crystal; space group; case; method; remark; result
melt-quenched amorphous Ga₃Sb₃B₃₆Te₅₈; -; -; ML-r2SCAN meta-GGA; a learned potential made the glass; DC dielectric constant 15.3
Ca₂ScRhO₆; P2₁/c; interchange of one Rh atom and one Sc atom, charge: 0; ML-r2SCAN meta-GGA; -; formation energy of a close antisite pair 0.78 eV
a-Sc₄₈Ta₇Ca₇B₃₈; -; -; ML-r2SCAN meta-GGA; a learned potential made the glass; density ρ 3.73 g cm⁻³
Hf₄PtSi₅; P4̄; -; ML-r2SCAN meta-GGA; -; modulus of rigidity (G) 79 GPa
junction between Ga₀.₁₂₅In₀.₈₇₅As and In₀.₃₇₅Al₀.₆₂₅As₀.₅₆₂₅P₀.₄₃₇₅ grown on InP(001); -; -; ML-HSE06 + spin-orbit coupling; this method failed a lab check; band offset VBM(In₀.₈₇₅Ga₀.₁₂₅As) − VBM(In₀.₃₇₅Al₀.₆₂₅As₀.₅₆₂₅P₀.₄₃₇₅) 0.49 eV
bcc V (110) grown on hexagonal Hf (0001); -; -; ML-r2SCAN+rVV10; this method failed a lab check; interface separation energy 4.59 J m⁻²
Bi₃Pd on top of amorphous HfO₂, with 4.5 interfacial O atoms per nm²; -; -; ML-r2SCAN meta-GGA; a learned potential made the glass; unrelaxed work of adhesion 2.07 J m⁻²
Cs₈PtIn₈Ga₃; R3̄c; -; ML-r2SCAN+rVV10; -; modulus of rigidity (G) 8.1 GPa
NiAuSn; I4/mmm; neutral Ni vacancy, Ni-rich; ML-r2SCAN meta-GGA; -; ΔE_f 0.39 eV
Tl₂MoO₆(111) surface; Pbca; -; ML-r2SCAN meta-GGA; -; ionisation energy 7.17 eV
barium fluoride; Fm3̄m; Er(Ba); ML-HSE06 hybrid DFT; "further charges may be stable; 4f levels left out"; (+/0) charge transition level above the VBM 8.18 eV
rhombohedral AlF₃ (011̄2) on sillenite Bi₁₂GeO₂₀ (110); -; -; ML-r2SCAN+rVV10 with HSE06 band edges; -; band offset VBM(AlF₃) − VBM(Bi₁₂GeO₂₀) -4.90 eV
Ra₆YRh(ScO₃)₆; R3̄; -; ML-r2SCAN meta-GGA; -; static relative permittivity 20.9
MgRhIr₂; Imm2; -; ML-PBEsol + spin-orbit coupling; -; intrinsic resistivity at 300 K 11.6 micro-ohm cm
tetragonal AlInAs₂ (100) [zincblende (110)] on cubic GeTe (100); -; -; ML-r2SCAN+rVV10 with HSE06 band edges; -; band offset VBM(AlInAs₂) − VBM(GeTe) -0.82 eV
diamond (001) covered by ScPd₃; -; -; ML-r2SCAN with HSE06 band edges; this method failed a lab check; electron barrier height 4.30 eV
K₃Ge(SeH)S₃·H₂Se; P1̄; -; ML-r2SCAN meta-GGA; -; static relative permittivity 6.7
double perovskite tricalcium tungstate(010) surface; -; from the bulk band edges; ML-r2SCAN meta-GGA; -; ionisation energy 6.71 eV
ordered Sn₀.₁₂₅Ge₀.₈₇₅Te; R3m; Bi(Te); ML-HSE06 hybrid DFT; further charges may be stable; (0/−) charge transition level above the VBM 0.00 eV
tin; Im3̄m; dilute-limit W incorporation; ML-r2SCAN meta-GGA; -; solution energy relative to the elemental solute 3.03 eV
ordered CuBSe₀.₇₅S₂.₂₅; P2₁; -; ML-r2SCAN+rVV10; -; m_e* 1.35 m0
InNb₂F₁₁(011) surface; Ibam; from the bulk band edges; ML-HSE06 hybrid DFT; -; ionisation energy 8.25 eV
Ba₃La₄O₉; R3; -; ML-r2SCAN meta-GGA; without LO-TO splitting; top zone-centre optical mode 579 cm^-1
Cd0.9375Mg0.0625Te/Cd0.875Mg0.125Se0.1875Te0.8125 on Hg0.5625Cd0.4375Te(001); -; -; ML-HSE06 + spin-orbit coupling; this method failed a lab check; band offset CBM(Cd₀.₈₇₅Mg₀.₁₂₅Se₀.₁₈₇₅Te₀.₈₁₂₅) − CBM(Cd₀.₉₃₇₅Mg₀.₀₆₂₅Te) -0.13 eV